| Compound | Space group | System | Theory | Result |
|---|---|---|---|---|
| monoclinic Y2Ti4O11 | C2/c, no. 15 | - | ML-r2SCAN | frequency ω of the strongest infrared-active mode 409 cm⁻¹ |
| hexagonal Zn2GaMoO5 | P6_3/mmc, no. 194 | - | ML-r2SCAN+U | K/μ 3.27 |
| rhombohedral Sr3Pd7B2 | R-3m, no. 166 | - | ML-r2SCAN | atomization energy per atom with SOC 4.46 eV per atom |
| orthorhombic Na2IrOCl5 | Cmcm, no. 63 | - | ML-r2SCAN+rVV10 | spin-orbit-corrected formation energy per atom -1.34 eV per atom |
| BaScSi2 | P4/mmm | - | ML-r2SCAN | unscreened Drude plasma frequency ħω_p 3.15 eV |
| hexagonal Mn3Ni2Ag2Pd | P6_3/mmc, no. 194 | - | ML-r2SCAN | minimum unscreened ħω_p over polarizations 4.25 eV |
| trigonal Ce6Sc3Zn2Cu4Pt3 | P3m1, no. 156 | - | ML-r2SCAN | volume-normalized absorption cross section of a small nanosphere in water (700–1350 nm) 4.84 μm²/μm³ |
| BaAg2GaP4 | I-42m | - | ML-r2SCAN+rVV10 | unscreened Drude plasma frequency ħω_p 2.62 eV |
| monoclinic AgMgInSe3 | Cm, no. 8 | - | ML-r2SCAN+rVV10 | hole effective mass along c 1.68 m₀ |
| monoclinic BaP2 | P2_1/c, no. 14 | - | ML-r2SCAN | energy separation between the two highest valence bands 0.106 eV |
| rhombohedral Zn3YIrO6 | R-3c, no. 167 | at T = 300 K | ML-r2SCAN | four-phonon percentage of the total scattering rate of heat-carrying phonons 9.7 |
| BeZnO2 | P21 | - | ML-r2SCAN | energy separation between the two highest valence bands 0.022 eV |